# Machine-learning estimates

Compound	Symmetry	Case	Theory	Remark	Result
cesium potassium rhenium oxide Cs₄KReO₆	C2/m, #12	-	ML-r2SCAN	-	hole mass 7 m_e
Mo₂Fe₂Al₄LaO₁₄	P-1, #2	-	ML-r2SCAN+U	-	hole mass 11 m_e
intermetallic Ni₂FeAg	I4/mmm, #139	-	ML-r2SCAN	-	energy of formation 0.1 eV per atom
NaSbO₂ homobilayer	-	-	ML-r2SCAN+rVV10	this method failed a lab check	work of separation 0.32 J/m²
BeCu deposited on O-terminated diamond(001)	-	-	ML-r2SCAN	-	interface energy -4.6 J/m²
intermetallic Be₃Cu₇(11-2) surface	C2/m, #12	-	ML-r2SCAN	-	adsorption energy of C by r2SCAN 3.1 eV
Ac3O4Br	Cmcm	-	ML-r2SCAN	-	hole mass 2.7 m_e
intermetallic Ca₃Pt₃Cu(010) surface	Cmcm, #63	-	ML-r2SCAN	-	work function 2.6 eV
lithium dysprosium tetraphosphate	C2/c, #15	-	ML-r2SCAN	-	mean electron mass 0.5 electron masses
gallium aluminum oxide Ga₄Al₂O₉	C2/m, #12	-	ML-r2SCAN	-	predicted band gap 3.7 eV
InP₀.₁₂₅As₀.₈₇₅/GaP₀.₅As₀.₅ heterojunction, (001) orientation, at the in-plane lattice constant of InAs₀.₃₇₅P₀.₆₂₅	-	-	ML-HSE06 with spin–orbit coupling	this method failed a lab check	hole barrier from the first layer into the second -0.1 eV
CsK2RbS2	Cm	K on Rb's site	ML-HSE06	further charges may be stable	transition level above valence band (0/-1) 3.3 eV